formula  theory  remark  ideal work of separation with unrelaxed surfaces [J/m^2]
crystalline V3ScN4 on a-Al2O3  ML-r²SCAN  a learned potential made the glass  1.26
GaTi on a-ZrO2, with 4.5 interfacial O atoms per nm²  ML-r²SCAN  a learned potential made the glass  3.61
Au3Ag on amorphous Al2O3  ML-r²SCAN  a learned potential made the glass  0.59
Cd on a-Al2O3, with 2 interfacial O atoms per nm²  ML-r²SCAN  a learned potential made the glass  1.94
largely disordered W3Nb on a-Al2O3, with 4.5 interfacial O atoms per nm²  ML-r²SCAN  a learned potential made the glass  2.22
crystalline Ta3AlN4 on a-ZrO2, with 7 interfacial O atoms per nm²  ML-r²SCAN  a learned potential made the glass  4.83
Pb3Cr on amorphous Al2O3  ML-r²SCAN  a learned potential made the glass  0.27
Hf3Cr on amorphous ZrO2  ML-r²SCAN  a learned potential made the glass  4.35